Estimated by a model fitted to DFT

Task: estimate the estimated HSE06 result for Mo at a site normally held by Hf adjacent to a single Ca atom replacing Hf in m-HfO2.
Answer: binding energy (positive if they attract) (Fermi level at the host's own trapped hole's level) 0.23 eV